Estimates from a network trained on simulations for possibly hypothetical materials.

With ML-HSE06 hybrid DFT, we obtain for InAl4Se7 in Pmn2_1, no. 31 an estimated VBM–CBM gap of 1.16 eV.
With ML-r2SCAN+U, we obtain for the (01-1) surface of CoAlW2O8 in P-1 an IP of 5.60 eV.